Machine-learning estimates, not calculations

crystal; method; remark; work of separation [J/m²]
MnO2(100) with a CoSi(100) overlayer; estimated r²SCAN+rVV10; this method failed a lab check: work of separation; 2